Estimated by a model fitted to DFT

{"compound": "NbIr3(111) on a Ti2AlC(0001) substrate", "method": "ML-predicted r²SCAN+rVV10", "work of separation [J/m²]": 5.59}
{"compound": "LaMg3(111) on a hexagonal MoTe2(0001) substrate", "method": "ML-predicted r²SCAN+rVV10", "remark": "this method failed a lab check: work of separation", "work of separation [J/m²]": 0.91}
{"compound": "HfGe2(021) on a Nb3Ge(100) substrate", "method": "ML-predicted r²SCAN+rVV10", "work of separation [J/m²]": 3.23}
{"compound": "MoC(10-11) on a TaB2(10-11) substrate", "method": "ML-predicted r²SCAN+rVV10", "work of separation [J/m²]": 3.28}
{"compound": "Ti2N(210) on a NbRu(111) substrate", "method": "ML-predicted r²SCAN+rVV10", "work of separation [J/m²]": 4.35}
{"compound": "Sb2Te(0001) on an AlNbO4(001) substrate", "method": "ML-predicted r²SCAN+rVV10", "remark": "this method failed a lab check: work of separation", "work of separation [J/m²]": 0.25}
{"compound": "Y(0001) on top of Si-terminated CoSi(111) (FeSi structure)", "method": "ML-predicted r²SCAN+rVV10", "remark": "this method has passed no lab check, and failed one on pairs that react", "work of separation [J/m²]": 3.81}
{"compound": "PtGe(001) on a CaPtF6(11-20) substrate", "method": "ML-predicted r²SCAN+rVV10", "remark": "this method failed a lab check: work of separation", "work of separation [J/m²]": 0.94}
{"compound": "CrSb(10-10) on a MoN(10-10) substrate", "method": "ML-predicted r²SCAN+rVV10", "work of separation [J/m²]": 2.37}
{"compound": "NiSb(10-11) on a tetragonal PbTiO3(100) substrate", "method": "ML-predicted r²SCAN+rVV10", "remark": "this method failed a lab check: work of separation", "work of separation [J/m²]": 1.48}
{"compound": "Nb(110) on top of Mo2C(110) (ζ-Fe2N structure)", "method": "ML-predicted r²SCAN+rVV10", "remark": "this method has passed no lab check, and failed one on pairs that react", "work of separation [J/m²]": 4.52}
{"compound": "TaC(100) on a Tl(10-10) substrate", "method": "ML-predicted r²SCAN+rVV10", "work of separation [J/m²]": 1.02}
{"compound": "Cmc21 Al4CO4(110) on P6322 BaAl2O4(10-10)", "method": "ML-predicted r²SCAN+rVV10", "work of separation [J/m²]": 2.51}
{"compound": "HfSe2(0001) on an ilmenite-type CaSnO3(10-14) substrate", "method": "ML-predicted r²SCAN+rVV10", "work of separation [J/m²]": 0.36}
{"compound": "1T'-MoTe2(001) on a Bi2Ru2O7(111) substrate", "method": "ML-predicted r²SCAN+rVV10", "work of separation [J/m²]": 0.98}
{"compound": "ZrTe(11-20) on a K2PdCl6(111) substrate", "method": "ML-predicted r²SCAN+rVV10", "remark": "this method failed a lab check: work of separation", "work of separation [J/m²]": 1.8}
{"compound": "P-3m1 Sb2Te(0001) on P63/mmc Re(0001)", "method": "ML-predicted r²SCAN+rVV10", "work of separation [J/m²]": 1.83}
{"compound": "Rh(001) on YAlO3(010) (orthorhombic perovskite structure)", "method": "ML-predicted r²SCAN+rVV10", "remark": "this method failed a lab check: a work of adhesion's change between two substrates", "work of separation [J/m²]": 2.38}
{"compound": "I4/mcm SrS2(001) on Fm-3m BaO(100)", "method": "ML-predicted r²SCAN+rVV10", "work of separation [J/m²]": 0.42}
{"compound": "Ta4AlC3(0001) on an YbHg(100) substrate", "method": "ML-predicted r²SCAN+rVV10", "work of separation [J/m²]": 2.9}
{"compound": "bcc W(110) on a KAlF4(001) substrate", "method": "ML-predicted r²SCAN+rVV10", "remark": "this method failed a lab check: work of separation", "work of separation [J/m²]": 0.15}
{"compound": "PtSn2(110) on an YF3(111) substrate", "method": "ML-predicted r²SCAN+rVV10", "remark": "this method failed a lab check: work of separation", "work of separation [J/m²]": 0.4}
{"compound": "NdN(100) on a hexagonal GaN(10-10) substrate", "method": "ML-predicted r²SCAN+rVV10", "work of separation [J/m²]": 1.47}
{"compound": "YZn(110) on a Zn(0001) substrate", "method": "ML-predicted r²SCAN+rVV10", "work of separation [J/m²]": 2.11}